Machine-learning estimates, not calculations

the trigonal Ni2In3(10-10)/orthorhombic Ag2BaSnSe4(010) interface was studied in ML-r2SCAN+rVV10 (remark: this method failed a lab check: work of separation), where its interface separation energy equals 1.17 J m-2.
Pm-3n V3Si(100) on Cmc21 MoP2(010) was studied in ML-r2SCAN+rVV10, where its interface separation energy equals 3.4 J m-2.
Within ML-r2SCAN+rVV10, the hexagonal Zr(0001)/orthorhombic Ca2SiO4(100) interface (remark: this method failed a lab check: work of separation) is found to have an interface separation energy of 1.16 J m-2.
Within ML-r2SCAN+rVV10, P42/mnm MoO2(100) on Cmcm CrB(010) is found to have an interface separation energy of 2.85 J m-2.
Within ML-r2SCAN+rVV10, the rhombohedral NiS(11-20)/rhombohedral LaAlO3(01-12) interface (remark: this method failed a lab check: work of separation) is found to have an interface separation energy of 1.14 J m-2.
the B3 BeTe(110)/spinel ZnCr2O4(110) interface was studied in ML-r2SCAN+rVV10, where its interface separation energy equals 1.7 J m-2.
Within ML-r2SCAN+rVV10, the CuAu(101)/rock salt-type BaO(001) interface (remark: this method failed a lab check: a work of adhesion's change between two substrates) is found to have a work of interfacial separation per unit area of 0.85 J m-2.
Within ML-r2SCAN+rVV10, the orthorhombic FeP2(010)/pyroxene-type BiGaO3(001) interface is found to have an interface separation energy of 1.48 J m-2.
Within ML-r2SCAN+rVV10, the cubic ZrRh3(111)/tetragonal Ti2N(110) interface is found to have an interface separation energy of 4.52 J m-2.
the cubic Ir(111)/tetragonal TmOI(001) interface was studied in ML-r2SCAN+rVV10 (remark: this method failed a lab check: work of separation), where its interface separation energy equals 0.63 J m-2.
Within ML-r2SCAN+rVV10, Pm-3m NiAl(110) on P63mc CdBr2(0001) [4H polytype] (remark: this method failed a lab check: work of separation) is found to have an interface separation energy of 0.23 J m-2.
Within ML-r2SCAN+rVV10, the pyrite-type PdAs2(100)/face-centered cubic Pt(100) interface is found to have an interface separation energy of 3.22 J m-2.
the NaCl-type LaBi(100)/cubic Ba3SnO(100) interface was studied in ML-r2SCAN+rVV10, where its interface separation energy equals 0.93 J m-2.
Fm-3m KF(100) on R-3m LiRhO2(10-14) was studied in ML-r2SCAN+rVV10, where its interface separation energy equals 0.58 J m-2.
the NiAs-type RhTe(10-11)/orthorhombic Ru5Si3(110) interface was studied in ML-r2SCAN+rVV10, where its interface separation energy equals 2.8 J m-2.
Within ML-r2SCAN+rVV10, the face-centered cubic Au(111)/cubic ScS(100) interface is found to have an interface separation energy of 1.82 J m-2.
Within ML-r2SCAN+rVV10, P6/mmm HfB2(10-11) on I-42d AgInTe2(001) (remark: this method failed a lab check: work of separation) is found to have an interface separation energy of 2.09 J m-2.
R-3m RbDyO2(10-14) on R-3m RbTmO2(10-14) was studied in ML-r2SCAN+rVV10, where its interface separation energy equals 1.5 J m-2.
Fm-3m LaTe(100) on F-43m InP(110) was studied in ML-r2SCAN+rVV10 (remark: this method failed a lab check: work of separation), where its interface separation energy equals 1.04 J m-2.
Fm-3m LaMg3(110) on Immm Ti3B4(001) was studied in ML-r2SCAN+rVV10, where its interface separation energy equals 2.2 J m-2.
Within ML-r2SCAN+rVV10, the cubic YSb(100)/chalcopyrite MgGeAs2(001) interface (remark: this method failed a lab check: work of separation) is found to have an interface separation energy of 1.04 J m-2.
Within ML-r2SCAN+rVV10, the cubic BaO(100)/monoclinic Y2S3(10-1) interface is found to have an interface separation energy of 0.83 J m-2.
Within ML-r2SCAN+rVV10, the cubic V3Sb(100)/orthorhombic Cs2P3(001) interface (remark: this method failed a lab check: work of separation) is found to have an interface separation energy of 0.99 J m-2.
the orthorhombic PtGe(001)/cubic LiCl(100) interface was studied in ML-r2SCAN+rVV10 (remark: this method failed a lab check: work of separation), where its interface separation energy equals 0.27 J m-2.